Machine-learning estimates, not calculations

Compound & Functional & Remark & Ideal work of separation [J/m2] \\
\hline
film of Mo (100) on FeCo (110) & estimated r2SCAN+rVV10 & - & 4.62 \\
film of CoGe$_{2}$ (110) on Mg (10$\bar{1}$0) & estimated r2SCAN+rVV10 & - & 1.97 \\
Al$_{3}$Sc (111) on top of Ta-ended tungsten carbide-structured TaN (10$\bar{1}$1) & estimated r2SCAN+rVV10 & this method has passed no lab check, and failed one on pairs that react & 3.31 \\
film of Be$_{2}$C (111) on CaSO$_{4}$ (001) & estimated r2SCAN+rVV10 & - & 0.45 \\